ML-DFT (r2SCAN) gives Li4RuO5 (C2/c) a crystal binding energy relative to isolated atoms of 4.45 eV atom⁻¹.
ML-DFT (r2SCAN) gives AlSb8Pd4Ru3 (P6_3/m) an optical dielectric constant (imaginary part, 633 nm) of 22.7.
ML-DFT (r2SCAN) gives Sc3RuPt2 (P4/mmm) a cohesive energy Ec including the spin-orbit interaction of 5.87 eV atom⁻¹.
ML-r²SCAN+rVV10 predicts that AlP (110) (F-43m) grown on Lu2Ti2O7 (110) (Fd-3m) has a minimum interfacial distance of 1.77 Å.
ML-DFT (r2SCAN) gives La2MgIr2 (Cmmm) a reflectivity at 550 nm of 52.2 %.
ML-DFT (r2SCAN) predicts that LaPt2Al (P6_3/mmc) has an imaginary part of the interband dielectric function at 1.25 eV of 21.6.
ML-r²SCAN+U and HSE06 predicts that BiNiF5 (C2/c) has a clamped-ion polarisability of 8.8 Å³ per formula unit.
ML-DFT (r2SCAN) gives Ti2CrIr2ZnAl2 (P-4m2) an imaginary part of the interband dielectric function at 3 eV of 21.0.
ML-DFT (r2SCAN) gives strontium nickel tungstate (Sr2NiWO6) (P-43m) (T = 300 K) a lattice thermal diffusivity of 1.19 mm²/s.
ML-DFT (r2SCAN) predicts that Ga32GeIr16Au7 (P-3) has a CIE L* of 76.0.
ML-r²SCAN with spin–orbit coupling gives TlBaPS4 (P21/m) a spin splitting ΔCB of 0.0 meV.
ML-DFT-PBEsol predicts that TiMo7N12 (Cm) has an elastic modulus (E) of 399 GPa.
ML-DFT (r2SCAN) gives Ti2Ir5Ge (Pbam) a C44 of 149.2 GPa.
ML-DFT (r2SCAN) gives ordered Rb0.5Na0.5Rh2 (I4_1/amd) a CIE L* of 81.3.
ML-DFT (r2SCAN) predicts that NPd4In3 (P4/mmm) has an absorption cross section per unit volume of a small sphere in water from 700 to 1350 nm of 7.34 μm²/μm³.
ML-r²SCAN+rVV10 predicts that Y4AgTe2Se (P2/m) has a ratio of bulk modulus to shear modulus of 2.19.
ML-r²SCAN+rVV10 gives BaLaZnBi2 (Cm) a max. phononic bandgap width of 6 1/cm.
ML-DFT-PBEsol predicts that Ti12ZnAl6Si17 (Amm2) has a density of 4.12 g cm⁻³.
ML-DFT (r2SCAN) gives LaZn2NbN4 (P1) a predicted ∂Eg/∂(ln V) of 0.41 eV.
ML-DFT (r2SCAN) gives Ti17CrGa14Pt19Rh7 (P-6m2) an unscreened intraband plasma energy of 2.07 eV.
ML-HSE06 with spin–orbit coupling gives In0.6875Ga0.3125As0.1875P0.8125/SiGe (18.75% Ge) (substrate: InP(001)) a predicted Eg(first layer) of 1.19 eV.
ML-HSE06 with spin–orbit coupling gives Si0.53125Ge0.46875/Si0.875Ge0.09375Sn0.03125 on Si0.59Ge0.41(001) a predicted Eg(second layer) of 0.92 eV.
ML-DFT (r2SCAN) gives Pd(SO3)2 (P21/c) (at 300 K) a median speed of heat-carrying phonons of 2.57 km s⁻¹.
ML-r²SCAN+rVV10 gives ordered Mg0.5Cd0.5Te (Amm2) a predicted ∂Eg/∂(ln V) of -1.47 eV.
ML-DFT (r2SCAN) gives La3Co7Cu3P6Pt2 (I-4m2) a root-mean-square Fermi velocity of 2.93 ×10⁵ m/s.
ML-DFT (r2SCAN) gives Hf3Cd3N (Fd-3m) a Debye temperature θD of 311 K.
ML-r²SCAN+rVV10 gives MnPt (101) (P4/mmm) grown on SnO2 (110) (P4_2/mnm) a minimum interfacial distance of 1.95 Å.
ML-r²SCAN+rVV10 with HSE06 band edges gives the Pd2Ge (10-10) (P-62m)/AlInP2 (100) (P-4m2) [zincblende (110)] contact (remark: this method failed a lab check) a Schottky barrier height for holes of 1.02 eV.
ML-DFT (r2SCAN) predicts that La2Pt4AuSn3 (P-4m2) has an imaginary part of the interband dielectric function at 0.5 eV of 71.
ML-r²SCAN+rVV10 shifted to the HSE06 gap gives SbH3SeO4F6 (P-1) an E_onset (direct absorption, α = 10/μm) of 6.93 eV.
ML-DFT (r2SCAN) predicts that MoIr2Pt6 (P-31m) has a lowest of the three principal unscreened plasma energies of 4.46 eV.
ML-DFT (r2SCAN) gives BaMnSn3 (I-4m2) a density of 6.28 g cm⁻³.